Q: What does ML-HSE06 hybrid DFT give for Mo replacing Nb (MoNb) in niobyl phosphate (P4/n, tetragonal) (remark: further charges may be stable)?
A: The acceptor ionization energy (-/0) is 3.78 eV.

Task: estimate the ML-HSE06 hybrid DFT result for Mg on Ga's site in GaAlP2 (P-4m2) (remark: further charges may be stable).
Answer: acceptor ionization energy (-/0) 0.04 eV

Q: What does ML-HSE06 hybrid DFT give for Y replacing Mg (YMg) in dolomite-type MgSn(BO$_3$)$_2$ (remark: further charges may be stable)?
A: The acceptor ionization energy (-/0) is 5.33 eV.

Q: What does ML-HSE06 hybrid DFT give for Bi vacancy in Lu4HgBi4P4Se7 (Cc) (remark: further charges may be stable)?
A: The acceptor ionization energy (-/0) is 0.25 eV.

Q: What does ML-HSE06 hybrid DFT give for N replacing O (NO) in Rb$_3$NbO$_4$ (I-43m, cubic) (remark: further charges may be stable)?
A: The acceptor ionization energy (-/0) is 2.72 eV.

Q: What does ML-r²SCAN with HSE06 band edges give for Ca replacing Hg (CaHg) in HgBeSe$_2$ (I-42d, tetragonal) (remark: further charges may be stable)?
A: The acceptor ionization energy (-/0) is 2.30 eV.

Q: What does ML-r²SCAN with HSE06 band edges give for N replacing S (NS) in Cu$_2$CdSiTe$_2$S$_2$ (Fmm2, orthorhombic) (remark: further charges may be stable)?
A: The acceptor ionization energy (-/0) is 0.09 eV.

Q: What does ML-r²SCAN with HSE06 band edges give for Be replacing B (BeB) in Ba$_8$Al$_{10}$O$_5$(BO$_3$)$_{12}$ (P-1, triclinic) (remark: further charges may be stable)?
A: The acceptor ionization energy (-/0) is 1.79 eV.